| Formula | Symmetry | System | Functional | Remark | Result |
|---|---|---|---|---|---|
| NaGaH4 | I41/amd | - | ML-r2SCAN meta-GGA | - | high-frequency dielectric constant ε_∞ (r2SCAN) 2.9 |
| Cd3BeTe4 | P-43m | tellurium self-interstitial | ML-HSE06 hybrid DFT | further charges may be stable | (+/0) charge transition level above the VBM 0.3 eV |
| ML α-In2Se3 (octahedral In down)/W(111) interface | - | - | ML-r2SCAN+rVV10 | - | unrelaxed work of adhesion 4.3 J/m² |
| Pr6In3Sb5Ru3O32 | P42nm | - | ML-HSE06 hybrid DFT | 4f levels left out | estimated E_g 2.1 eV |